Machine-learning estimates, not calculations

HfO2 [Pca21], Sr on Hf's site next to interstitial vanadium (V, which isn't a vacancy); ML-estimated DFT-HSE06 (remark: shallow levels aren't counted); (0/1-) defect level above the top of the valence band 3.66 eV
alpha-quartz silica, (Zr_{Si}–Li_{Si}) defect complex; ML-estimated DFT-HSE06 (remark: shallow levels aren't counted); (1+/0) defect level above the top of the valence band 1.57 eV
diamond cubic silicon, complex formed by interstitial vanadium and interstitial manganese; ML-predicted DFT-HSE06 (remark: shallow levels aren't counted); (2+/1+) defect level above the top of the valence band 0.49 eV
sapphire (alumina), (Cu_{i}–Sn_{Al}) defect complex; estimated DFT-HSE06 (remark: shallow levels aren't counted); (3+/2+) defect level above the top of the valence band 2.14 eV
alpha-gallium nitride, (Te_{N}–Sn_{Ga}) defect complex; ML-predicted DFT-HSE06 (remark: shallow levels aren't counted); (2+/1+) defect level above the top of the valence band 3.16 eV
monoclinic zirconia, (S_{O}–Ge_{Zr}) defect complex; ML-estimated DFT-HSE06 (remark: shallow levels aren't counted); (0/2-) defect level above the top of the valence band 4.09 eV
ordered Hf0.5Zr0.5O2 [Pc, #7], (Li_{i}–Al_{Hf}) defect complex, chemically ordered alloy; ML-predicted DFT-HSE06 (remark: shallow levels aren't counted); (1+/0) defect level above the top of the valence band 0.73 eV
C [Fd-3m], interstitial C next to interstitial O; ML-estimated DFT-HSE06 (remark: shallow levels aren't counted); (0/1-) defect level above the top of the valence band 3.89 eV